# Predictions of a model fitted to DFT for known or invented materials

With ML-r²SCAN and PBEsol, we obtain for GdScS3 (Pnma, orthorhombic) an ε∞ of 8. Calculations on Cs4SrCl6 (R-3c, rhombohedral) with ML-HSE06 yield an ε∞ of 2.5. Calculations on PbFCl-type CaHBr with ML-HSE06 yield an ε∞ of 3.7. Calculations on Sr4AlTaO8 (Cmmm) with ML-HSE06 yield an ε∞ of 3.6.